Crystal, Theory, Result
cubic BN(110)/monoclinic Ga₂O₃(100) heterojunction, ML-r2SCAN+rVV10 with HSE06 band edges, VBO (BN − Ga₂O₃) 1.30 eV
SrF₂(111)/monoclinic BiVO₄(010) heterojunction, ML-r2SCAN+rVV10 with HSE06 band edges, VBO (SrF₂ − BiVO₄) -2.46 eV
RbCl(110)/As₂Te₃(201) heterojunction, ML-r2SCAN+rVV10 with HSE06 band edges, VBO (RbCl − As₂Te₃) -2.32 eV
MnTe(0001)/TeO₃(112̄0) heterojunction, ML-r2SCAN+rVV10 with HSE06 band edges, VBO (MnTe − TeO₃) 3.23 eV
BeF₂(101̄0)/hexagonal MoTe₂(0001) heterojunction, ML-r2SCAN+rVV10 with HSE06 band edges, VBO (BeF₂ − MoTe₂) -6.76 eV
Fm-3m ScN(100) on F-43m ZnTe(110), ML-r2SCAN+rVV10 with HSE06 band edges, VBO (ScN − ZnTe) -0.09 eV
Sr₃Sn₂O₇(100)/ZnAl₂Se₄(100) heterojunction, ML-r2SCAN+rVV10 with HSE06 band edges, VBO (Sr₃Sn₂O₇ − ZnAl₂Se₄) 1.61 eV
YF₃(010)/cubic ZrO₂(111) heterojunction, ML-r2SCAN+rVV10 with HSE06 band edges, VBO (YF₃ − ZrO₂) -3.01 eV